Machine-learning estimates for known or invented materials.

We ran ML-r²SCAN on Lu$_{2}$YLi$_{3}$Si$_{3}$ [P2$_{1}$3, #198] and found that its predicted bandgap is 0.26 eV.

We ran ML-r²SCAN on GaPtLa$_{4}$ [P2$_{1}$/m, #11] and found that its predicted bandgap is 0.00 eV.

We ran ML-r²SCAN on Ga$_{2}$HfCu [I4/mcm, #140] and found that its predicted bandgap is 0.00 eV.

We ran ML-r2SCANh on Cr$_{2}$V$_{2}$O$_{10}$BSc [C2, #5] and found that its predicted bandgap is 2.10 eV.

We ran ML-r2SCAN+rVV10 on TiTeO$_{5}$ [P2$_{1}$/c, #14] and found that its predicted bandgap is 2.38 eV.

We ran ML-r2SCAN+rVV10 on S$_{14}$H$_{16}$F$_{5}$N$_{3}$O [P$\bar{1}$, #2] and found that its predicted bandgap is 2.87 eV.

When YTe2 [Immm] is calculated with ML-r2SCAN+rVV10, the predicted bandgap is 0.00 eV.

When IrP [Pmmm] is calculated with ML-r²SCAN, the predicted bandgap is 0.00 eV.